## Rh2CePSi(001) surface (No. 107)
ML-RPBE results
E_ad of N using RPBE: -1.17 eV

## tetragonal PrOCl(001) deposited on cubic ScPdSb(100)
ML-r2SCAN+rVV10 results
remark: this method failed a lab check
ideal work of separation (W_sep): 0.55 J/m2